Estimates for ideal, clean interfaces

Calculations on NbGe2(0001) deposited on Ti3AlC(100) with surrogate r2SCAN+rVV10 yield a work of separation of 3.68 J/m². Calculations on Ca(111)/Sr-terminated SrSnO3(010) with surrogate r2SCAN+rVV10 (remark: this method failed a lab check: a work of adhesion's change between two substrates) yield a work of separation of 1.22 J/m². Calculations on YGa2(10-11) deposited on WP2(111) with surrogate r2SCAN+rVV10 yield a work of separation of 2.34 J/m². Calculations on ScSb(100) deposited on KBr(100) with surrogate r2SCAN+rVV10 (remark: this method failed a lab check: work of separation) yield a work of separation of 0.24 J/m².